Estimates, from a fitted model

# ML-estimated band gap energy [eV]; ML-estimated thermal conductivity λ [W/(m K)]; ML-estimated shear modulus [gigapascals]; ML-estimated Debye temperature [K]; ML-estimated heat of formation [eV/atom]
GeSrSe3 2.04, 0.8, 16.6, 209, -1.14
Cs2BaSi4 1.42, 0.9, 11.3, 182, -0.30
TeRu3Se9 0.73, 2.7, 46.9, 287, -0.44
Ca2ZnTeO6 4.27, 2.6, 64, 475, -2.37
HfSeS0.5O0.5 1.84, 2.4, 37.0, 237, -2.12
Sb2Se7Sn4 0.65, 0.67, 17.8, 184, -0.39
Sb2Se2.52S0.48 1.19, 0.9, 15.0, 180, -0.26
CdAg2(AsS3)2 2.02, 0.56, 14.2, 194, -0.24